Machine-learning estimates, not calculations

Crystal, Theory, Remark, Ideal work of separation [J m-2]
R-3m TlErS2(0001) on P63/mmc InSe(0001), ML-predicted r2SCAN+rVV10, -, 0.2
tetragonal TaNi2(110)/tetragonal Zr5Te4(110), ML-predicted r2SCAN+rVV10, -, 2
cubic Cu(100)/tetragonal NdOBr(001), ML-predicted r2SCAN+rVV10, this method failed a lab check: work of separation, 0.4
cubic LaZn(100)/W(100) [Pm-3n], ML-predicted r2SCAN+rVV10, -, 4.1
hexagonal WC(10-11)/cubic ScS(100), ML-predicted r2SCAN+rVV10, -, 2.8
rhombohedral Ti5Al2C3(0001)/orthorhombic LaRh(010), ML-predicted r2SCAN+rVV10, -, 2.6
cubic Fe(110)/cubic LaNi2(100), ML-predicted r2SCAN+rVV10, -, 3.2
cubic SmRh(110)/orthorhombic SrCO3(101), ML-predicted r2SCAN+rVV10, this method failed a lab check: work of separation, 1.1
cubic Co(111)/cubic CsAu(110), ML-predicted r2SCAN+rVV10, this method failed a lab check: work of separation, 1.2
I4/mmm TiAl3(112) on I4/mcm Ba3SiO5(110), ML-predicted r2SCAN+rVV10, this method failed a lab check: work of separation, 1.8
hexagonal ZrNi3(10-10)/orthorhombic PdGe(101), ML-predicted r2SCAN+rVV10, -, 3.3
hexagonal NbB2(0001)/cubic GaAs(111)A, ML-predicted r2SCAN+rVV10, this method failed a lab check: work of separation, 3.1
Fm-3m NbN(100) on I4/mcm Mo2B(101), ML-predicted r2SCAN+rVV10, -, 3.8
orthorhombic AlGaN2(100) [wurtzite (11-20)]/hexagonal CaP(10-10), ML-predicted r2SCAN+rVV10, -, 1.6
cubic TbHg(111)/orthorhombic InBr(110), ML-predicted r2SCAN+rVV10, this method failed a lab check: work of separation, 2.2
cubic Cu(100)/monoclinic ScNbO4(110), ML-predicted r2SCAN+rVV10, this method failed a lab check: work of separation, 0.9
R-3m MoB2(10-14) on Pm-3m ScAl3(110), ML-predicted r2SCAN+rVV10, -, 3.5
R3m ZrCl2(0001) on P4/nmm LaSF(001), ML-predicted r2SCAN+rVV10, -, 0.2
cubic NiMnSb(100)/hexagonal Hf(0001), ML-predicted r2SCAN+rVV10, -, 3.8
cubic TiTc(100)/tetragonal MgTa2O6(100), ML-predicted r2SCAN+rVV10, this method failed a lab check: work of separation, 1.9
Immm Rb2PtS2(001) on P4/nmm ThOSe(001), ML-predicted r2SCAN+rVV10, -, 0.4
trigonal Ag2F(10-10)/orthorhombic BaGeO3(001), ML-predicted r2SCAN+rVV10, this method failed a lab check: work of separation, 1
cubic ThGe(100)/cubic LiGa(100), ML-predicted r2SCAN+rVV10, -, 1.7
rhombohedral Ni3Se2(10-11)/hexagonal Ni3N(11-21), ML-predicted r2SCAN+rVV10, -, 2
cubic Co(111)/hexagonal ZrTe(11-20), ML-predicted r2SCAN+rVV10, -, 2.5
cubic NbN(100)/orthorhombic BiInO3(110), ML-predicted r2SCAN+rVV10, this method failed a lab check: work of separation, 1.4
orthorhombic Co2Si(001)/cubic NdHg(111), ML-predicted r2SCAN+rVV10, -, 2.8
hexagonal HfB2(10-11)/cubic ZnSe2(110), ML-predicted r2SCAN+rVV10, this method failed a lab check: work of separation, 2.1
K(110) on rock salt-type LiCl(001), ML-predicted r2SCAN+rVV10, this method failed a lab check: a work of adhesion's change between two substrates, 0.3
Amm2 BaTiO3(100) on Pnnm InS(100), ML-predicted r2SCAN+rVV10, -, 0.6
P4/nmm LaSF(101) on R-3m NaErS2(10-14), ML-predicted r2SCAN+rVV10, -, 1.1
hexagonal Lu(10-11)/monoclinic ZnSiO3(110), ML-predicted r2SCAN+rVV10, this method failed a lab check: work of separation, 2.9